Surrogate-model predictions

Ibam V6Si5(011) on Cmcm ZrSi2(021) was studied in estimated r²SCAN+rVV10, where its ideal work of separation equals 2.8 J/m2. Within estimated r²SCAN+rVV10, CaCu5-type ThIr₅(101̄0) on top of tetragonal Sn(100) is found to have an ideal work of separation of 3.04 J/m2. Within estimated r²SCAN+rVV10, tetragonal TiAl₃(001) on top of η′-Cu₆Sn₅(001) is found to have an ideal work of separation of 2.68 J/m2. Within estimated r²SCAN+rVV10, cubic Fe(111) on top of tetragonal BaTiO₃(100) (remark: this method failed a lab check: work of separation) is found to have an ideal work of separation of 2.05 J/m2. orthorhombic HfSi(210) on top of body-centered tetragonal In(001) was studied in estimated r²SCAN+rVV10, where its ideal work of separation equals 1.5 J/m2. anti-ThCr2Si2-type Gd₂BiO₂(001) on top of cubic CsPbBr₃(100) was studied in estimated r²SCAN+rVV10 (remark: this method failed a lab check: work of separation), where its ideal work of separation equals 1.57 J/m2. rhombohedral TlBiTe₂(0001) on top of rock-salt CdO(100) was studied in estimated r²SCAN+rVV10, where its ideal work of separation equals 0.38 J/m2. Within estimated r²SCAN+rVV10, tetragonal GeO₂(110) on top of rhombohedral CuFeO₂(011̄2) is found to have an ideal work of separation of 2.05 J/m2. Im-3m Ta(110) on Pbcn Mo2C(101) was studied in estimated r²SCAN+rVV10, where its ideal work of separation equals 4.97 J/m2. Within estimated r²SCAN+rVV10, hexagonal CuS(0001) on top of orthorhombic Ir₂Si(001) is found to have an ideal work of separation of 2.16 J/m2. Within estimated r²SCAN+rVV10, TaN(112̄0) [P6̄m2] on top of tetragonal CuInS₂(101) (remark: this method failed a lab check: work of separation) is found to have an ideal work of separation of 2.33 J/m2. tetragonal Mo₃B₂(110) on top of trigonal BaMg₂P₂(101̄1) was studied in estimated r²SCAN+rVV10 (remark: this method failed a lab check: work of separation), where its ideal work of separation equals 1.99 J/m2. Ca(111) bonded to C(0001) (graphite structure) was studied in estimated r²SCAN+rVV10 (remark: this method failed its lab check), where its ideal work of separation equals 0.73 J/m2. cubic RhSi(110) on top of monoclinic CuAl(001) was studied in estimated r²SCAN+rVV10, where its ideal work of separation equals 2.61 J/m2. Within estimated r²SCAN+rVV10, orthorhombic SrSn(111) on top of hcp Os(101̄1) is found to have an ideal work of separation of 3.02 J/m2. β-W(110) on top of cubic Mo₃Si(110) was studied in estimated r²SCAN+rVV10, where its ideal work of separation equals 7.2 J/m2.